Estimated by a model fitted to DFT

- cubic PmPo(100)/tetragonal NbRu(101): ML-predicted r2SCAN+rVV10 ideal work of separation (W_sep) 2.36 J/m²
- Zn(0001) coating on rutile-structured MgF2(101): ML-predicted r2SCAN+rVV10 (remark: this method failed a lab check: a work of adhesion's change between two substrates) separation work 0.31 J/m²
- P21/c Pd7Se2(10-1) on Fm-3m RbF(100): ML-predicted r2SCAN+rVV10 (remark: this method failed a lab check: work of separation) ideal work of separation (W_sep) 0.43 J/m²
- cubic FeNi3(100)/orthorhombic Pd7Se4(010): ML-predicted r2SCAN+rVV10 ideal work of separation (W_sep) 3.11 J/m²
- hexagonal Tl(0001)/cubic ThRh3(111): ML-predicted r2SCAN+rVV10 ideal work of separation (W_sep) 2.23 J/m²
- tetragonal CuInS2(101)/orthorhombic SrN6(113): ML-predicted r2SCAN+rVV10 ideal work of separation (W_sep) 0.63 J/m²
- orthorhombic NaMgF3(010)/cubic AgCl(100): ML-predicted r2SCAN+rVV10 ideal work of separation (W_sep) 0.73 J/m²
- cubic SmRh(111)/tetragonal KAgO(101): ML-predicted r2SCAN+rVV10 (remark: this method failed a lab check: work of separation) ideal work of separation (W_sep) 1.37 J/m²